formula, symmetry, theory, high-frequency dielectric constant (HSE06)
NiO11Ru2Ti3, "P21/c, No. 14", "ML-HSE06, on the structure from r2SCANh", 7.9